Surrogate-model predictions

Pm-3n V3Si(111) on P213 PdGa(111) / estimated r2SCAN+rVV10 / separation work: 4.4 J m-2